Surrogate-model predictions (not first-principles results)

ML-r²SCAN+U+rVV10 run on MnNbCl6 (P-31c) finished: electron density of states mass = 9.1 m_e
ML-r²SCAN run on Al5Sb2PSe3 (Pmm2) finished: electron density of states mass = 0.52 m_e
ML-r²SCAN+rVV10 run on K5TlCl6 (C2/m) finished: electron density of states mass = 1.59 m_e
ML-r²SCAN run on KLiZnSe2 (I-4m2) finished: electron density of states mass = 0.226 m_e
ML-r²SCAN run on CaP2O6 (C2/c) finished: electron density of states mass = 0.54 m_e
ML-r²SCAN run on SrBeH4 (P42/nmc) finished: electron density of states mass = 1.17 m_e
ML-r²SCAN run on BaNdScO4 (Pnma) finished: electron density of states mass = 1.01 m_e
ML-r²SCAN+rVV10 run on Cs2RbLaCl6 (C2/m) finished: electron density of states mass = 18.3 m_e
ML-r²SCAN+U run on CsNiCoF6 (P42nm) finished: electron density of states mass = 23.5 m_e
ML-r²SCAN+rVV10 run on Rb2CaCdAsBr6Cl3 (P-1) finished: electron density of states mass = 2.13 m_e
ML-r²SCAN run on Nd2PH2F (P-3m1) finished: electron density of states mass = 0.69 m_e
ML-r²SCAN run on K2RbNa2Np3O12 (P-1) finished: electron density of states mass = 12.1 m_e
ML-r²SCAN run on RbAgLaTaO5 (P4/nmm) finished: electron density of states mass = 0.73 m_e
ML-r²SCAN+rVV10 run on C16H19BrO3S (P-1) finished: electron density of states mass = 7.5 m_e
ML-r²SCAN+rVV10 run on C13H16N2O3 (P-1) finished: electron density of states mass = 6.8 m_e
ML-r²SCAN+rVV10 run on P15H15V3O5S (P-1) finished: electron density of states mass = 6.0 m_e
ML-r²SCAN+rVV10 run on RbGd2Ag3Se5 (Cmcm) finished: electron density of states mass = 0.28 m_e
ML-r²SCAN run on SrPoO3 (I-42m) finished: electron density of states mass = 0.89 m_e
ML-r²SCAN run on CaMn2P2 (I4/mmm) finished: electron density of states mass = 1.63 m_e
ML-r²SCAN run on K2Sr(CO3)2 (R-3m) finished: electron density of states mass = 0.69 m_e
ML-r²SCAN+U run on Rb3Zn2NiF9 (P-3m1) finished: electron density of states mass = 8.1 m_e
ML-r²SCAN run on Na2LaNdTe4 (Cm) finished: electron density of states mass = 0.89 m_e
ML-r²SCAN run on CsNaS (P63/mmc) finished: electron density of states mass = 0.36 m_e
ML-r²SCAN+rVV10 run on Rb2TlInI4 (P2/m) finished: electron density of states mass = 0.59 m_e
ML-r²SCAN+rVV10 run on K2PtHf2S6 (P-3) finished: electron density of states mass = 4.3 m_e
ML-r²SCAN+rVV10 run on C14K12CdN6Se2S2 (P21/c) finished: electron density of states mass = 3.0 m_e
ML-r²SCAN run on La6YTe10AuS (Cm) finished: electron density of states mass = 0.83 m_e
ML-r²SCAN run on Nb5AgSnAs6O30 (R3) finished: electron density of states mass = 4.7 m_e
ML-r²SCAN+rVV10 run on ordered Cs1.2Rb0.8GeSeS2 (C2/m) finished: electron density of states mass = 1.61 m_e
ML-r²SCAN+rVV10 run on PbI4 (P1) finished: electron density of states mass = 1.93 m_e
ML-r²SCAN+U run on MgTiCdGeO6 (P1) finished: electron density of states mass = 2.16 m_e
ML-r²SCAN+U run on Ni3Mn2Mo(VO4)6 (P1) finished: electron density of states mass = 8.5 m_e